Estimates, from a fitted model

For each compound: ML-estimated highest zone-center phonon frequency [cm^-1]; ML-estimated coefficient of thermal conductivity [W/(m K)]; ML-estimated atomic volume [Å³]; ML-estimated polycrystalline shear modulus [GPa]; ML-estimated volume modulus [gigapascals]
Hf0.994Ti0.006SiO4 1020 12 10.7 116 248
YZnO3 652 6.8 12.7 59 155
Sc2Re3Pt7 233 20 15.5 123 250
YbFe4P4.8Sb7.2 408 2.4 18.6 70 110
Mn0.0558Ni0.8742O 515 15 9.3 88 190
RbScSe2 263 2.0 27 26.4 43.8
Ca2TaMoO6 800 3.2 12.1 84 167
Ge2H2O3 2121 2.2 13.3 13.3 17.7
ZnH2SeO5 2475 2.0 10.6 25.7 49.8
SrNi(SeO4)2 938 2.4 13.1 32.0 57
CsSnAs 207 1.0 36 13.4 24.9
K2Co3Ga0.25Al0.75O8 774 2.9 13.5 29.1 66
NaNiGe2O6 890 4.4 11.4 52 100
Cd2Si 208 7.4 22 33.3 63
Gd2Re3B7 816 17 11.4 148 231
O4F2 1489 2.5 13.9 5.2 5.1